Compound, Symmetry, Functional, Fröhlich α (holes)
rhombohedral RhY₃O₆, R3̄, ML-r2SCAN meta-GGA, 5
hexagonal Rb₃Se₂S, P6̄2m, ML-r²SCAN+rVV10 and r²SCAN, 5
tetragonal GaAgSiS₄, I4̄, ML-r2SCAN meta-GGA, 1.6
scheelite-type RbIO₄, -, ML-r2SCAN meta-GGA, 18
orthorhombic HfY₂O₅, Cmcm, ML-r2SCAN meta-GGA, 4
orthorhombic Al₂CS, Pmc2₁, ML-r²SCAN+rVV10 and r²SCAN, 0.9
cubic NbGaBa₂O₆, Fm3̄m, ML-r2SCAN meta-GGA, 3.2
orthorhombic ThBaI₆, Pmma, ML-r²SCAN+rVV10 and r²SCAN, 3.1